Estimated by a model fitted to DFT

Crystal, Symmetry, Case, Theory, Remark, Result
rutile TiO2, -, single Sr atom replacing Ti immediately neighbouring substitutional Li on the Ti site, ML-predicted HSE06, -, reaction energy gain for Li_Ti(-1) + Sr_Ti(0) → Li_Ti–Sr_Ti(-1) 1.05 eV
wurtzite GaN, P63mc, one Ti atom in place of a host Ga atom in the first coordination shell of the F_i defect, ML-HSE06, -, stabilization energy of the pair in Ti_Ga(+1) + F_i(+1) → Ti_Ga–F_i(+2) -0.01 eV
zinc-blende GaP, -, Be on the Ga site paired with a Ga vacancy in charge state -4, ML-estimated r2SCAN, -, diffusion barrier 2.08 eV
ferroelectric orthorhombic HfO2, -, F replacing an O atom next to Te in place of one O atom, ML-predicted HSE06, shallow levels aren't counted, transition level above valence band (+5/+3) 1.04 eV
zinc-blende SiGe, -, "first-neighbour pair formed by substitutional B on the Si site and one Br atom in place of a host Ge atom, an ordered alloy", ML-predicted HSE06, -, binding energy (positive if they attract) (B_Si(-1) + Br_Ge(+1) → B_Si–Br_Ge(0)) 0.7 eV
GaSb, -, "-2 state of Cd_Ga + V_Ga complex, zinc-blende", surrogate HSE06, -, activation energy for migration 1.89 eV
Si-I, -, P_Si-Pd_Si complex, surrogate HSE06, -, pair binding energy at total charge +1 0.54 eV
CuAu-type InGaAs2, -, "nearest-neighbour configuration of Lu substituting for In and a single Mg atom replacing In, an ordered alloy", ML-predicted HSE06, -, charge-conserving binding energy for Lu_In(0) + Mg_In(-1) → Lu_In–Mg_In(-1) -0.02 eV
cubic Y2O3, -, nearest-neighbour configuration of Al on the Y sublattice and Ga occupying one Y site, estimated HSE06, -, binding energy for Al_Y(-1) + Ga_Y(-2) → Al_Y–Ga_Y(-3) 0.15 eV
HfZrO4, Pc, "lanthanum in place of one hafnium atom next to interstitial carbon, an ordered alloy", ML-predicted HSE06, shallow levels aren't counted, 0/-1 level relative to the VBM 3.2 eV
2H-WS2, P63/mmc, complex of a F_S substitution and a Be atom at an interstitial site, estimated HSE06, -, charge-neutral pair binding energy 1.15 eV
β-Si3N4, P63/m, nearest-neighbour configuration of Hf on the Si sublattice and Nb on the Si sublattice, ML-predicted HSE06, -, binding energy (positive if they attract) (Fermi level at the valence band's top) 0.21 eV
monoclinic ZrO2, -, interstitial Zr beside a Cl_i interstitial, ML-HSE06, shallow levels aren't counted, transition level above valence band (0/-1) 4.7 eV
rutile GeO2, -, complex of La at a Ge site and a Ge interstitial, ML-HSE06, -, binding energy associated with La_Ge(-1) + Ge_i(+4) → La_Ge–Ge_i(+3) 2.59 eV
bixbyite Sc2O3, -, +2 state of Ca_i, ML-estimated r2SCAN, -, hopping barrier for long-range diffusion 1.84 eV
bromellite (BeO), -, Ge_Be-Cl_i pair, surrogate HSE06, shallow levels aren't counted, +3/+2 thermodynamic level (from VBM) 3.14 eV
HfSiO4, I41/amd, Ga at a site normally held by Si adjacent to Be on the Si sublattice, estimated HSE06, shallow levels aren't counted, E(+2/+1) − E_VBM 0.07 eV
Au, -, "Cr on the Au site paired with a Au vacancy, fcc", ML-r2SCAN, -, kinetic barrier to long-range diffusion 0.69 eV
α-SnO, P4/nmm, Ti at a site normally held by Sn and In occupying one Sn site side by side, surrogate HSE06, shallow levels aren't counted, "0/-1 level, VBM-referenced 0.08 eV"
CaF2, Fm-3m, "hafnium hopping via vacancies, fluorite-type, on Ca's site, paired with a vacancy of Ca, charge -2", estimated r2SCAN, -, rate-limiting migration barrier 2.5 eV
ZnO, -, vanadium in an interstitial position paired with tin substituting for zinc, surrogate HSE06, -, pairing energy (energy released on pairing) for Sn_Zn^2+ + vanadium_i^+ -> (Sn_Zn–vanadium_i)^3+ -0.9 eV
wurtzite AlN, -, substitutional Sb on the Al sublattice beside Hf in place of one Al atom, ML-estimated HSE06, shallow levels aren't counted, transition level above valence band (0/-1) 4.88 eV
α-quartz SiO2, -, nearest-neighbor pair of an Y_Si substitution and a P_Si substitution, ML-HSE06, -, binding energy evaluated at the valence band's top -0.04 eV
Si2N2O, Cmc21, Ti_Si-Fe_i complex, ML-predicted HSE06, -, binding energy (positive if they attract) (Fermi level at the conduction band's bottom) 0.22 eV